## CaTiRu2 [No. 123]
ML-r2SCAN meta-GGA results
formation energy: -0.2 eV/atom

## Mo2B(101)/Te4O9(0001) Schottky contact
ML-r2SCAN+rVV10 with HSE06 band edges results
remark: this method failed a lab check
electron barrier: 0.8 eV

## HgIn(01-12)/MgTe2O5(010) Schottky contact
ML-r2SCAN+rVV10 with HSE06 band edges results
remark: this method failed a lab check
electron barrier: 1.0 eV

## Rb2CuCl4 [No. 136]
ML-r2SCAN+U results
bulk modulus: 16 GPa